Neural-network predictions (not simulated directly):

Ba2Au2Al (C2/m) by ML-DFT-r2SCAN → estimated energy band gap 0.00 eV
Au1 La3 S7 Te1 (P6_3, #173) by ML-DFT-r2SCAN → effective mass of electrons 1.14 m_e
As1 Au2 Bi1 La1 O1 S2 (P2_1, #4) by ML-DFT-r2SCAN → B0 49.2 GPa
ordered AlSb0.5P0.5 (I-42d, #122), temperature: 300 by ML-DFT-r2SCAN → mean κ_lat at room temperature with no phonon–isotope scattering (r2SCAN phonon BTE) 35 W/m·K
Tl2MnCl6 (Fm-3m) by ML-r²SCAN+U+rVV10 → effective mass (holes) 1.48 m_e
Al3Sc(111) on NaTaO3(001) (orthorhombic perovskite type) by ML-r²SCAN+rVV10 with HSE06 band edges → φBn -0.04 eV
1L HfS2/Bi(0001) interface by ML-r²SCAN+rVV10 → unrelaxed work of adhesion 0.29 J m⁻²
non-crystalline Al2O3–SiO2–La2O3 (34.5 mol% Al2O3, 62.1 mol% SiO2, 3.4 mol% La2O3) by ML-DFT-HSE06 (remark: a learned potential made the glass) → estimated electronic band gap taking tail states into account 5.59 eV
CaB2C6 (Cccm) by ML-DFT-r2SCAN → room-temperature resistivity 16.9 μΩ cm
YInO3 (R-3), temperature: 300 by ML-DFT-r2SCAN → mean κ_lat at room temperature with no phonon–isotope scattering (r2SCAN phonon BTE) 11.1 W/m·K
film of Zr3Au on AlSb(001) by ML-r²SCAN with HSE06 band edges (remark: this method failed a lab check) → φBn 0.83 eV
non-crystalline Ga13In9Sb21Se57 (at.%) by ML-r²SCAN+rVV10 (remark: a learned potential made the glass) → Young's modulus of elasticity 26.5 GPa
SnAl on amorphous ZrO2 by ML-DFT-r2SCAN (remark: a learned potential made the glass) → unrelaxed W_sep 1.60 J m⁻²
Cs6 O8 Rb2 Sn1 Ti1 (P2_1, #4), temperature: 300 by ML-DFT-r2SCAN → mean κ_lat at room temperature with no phonon–isotope scattering (r2SCAN phonon BTE) 0.44 W/m·K
β-Al1.25In0.5Ga0.25O3/β-Al1.5Ga0.5O3 on β-Al1.5In0.5O3(−201) by an ML model of a dielectric-dependent hybrid + SOC (remark: this method failed a lab check) → band offset CBM(second layer) − CBM(first layer) 0.54 eV
O7 Pb2 V2 (C2/c, #15) by ML-r²SCAN+rVV10 → shear modulus 19.9 GPa
Sr4Mg3P2 (P2/m), (001) surface by ML-DFT-r2SCAN → WF 2.77 eV
Gd2 O48 Sc27 Y3 (R-3, #148) by ML-r²SCANh (remark: without LO-TO splitting) → highest Γ-point phonon frequency 708 1/cm
β-Ga2O3/β-Al1.5Ga0.5O3 heterojunction on a (−201) β-Al1.5In0.25Ga0.25O3 substrate by an ML model of a dielectric-dependent hybrid + SOC (remark: this method failed a lab check) → band offset CBM(second layer) − CBM(first layer) 1.26 eV
Ir1 La3 Pt1 (R3, #146), vacancy-mediated Ir self-diffusion, path: the easiest by ML-r²SCAN on a learned potential's paths → diffusion barrier 1.54 eV
Mn (P4_132, #213), dilute W dopant by ML-DFT-r2SCAN → impurity solution energy relative to its pure element 0.62 eV
Co(0001) on TiSi2(001) (C54 structure) by ML-r²SCAN+rVV10 (remark: this method failed a lab check) → work of interfacial separation per unit area 4.10 J m⁻²
(001)-oriented Bi1 Na1 Te2 surface (Pnma, #62), from the bulk band edges by ML-DFT-HSE06 → E_vac − E_VBM 5.41 eV
Al1 Cr3 Mg2 S8 (R-3m, #166), Al vacancy by ML-r²SCAN+rVV10 with HSE06 band edges (remark: further charges may be stable) → (0/-) level relative to the valence band maximum 1.10 eV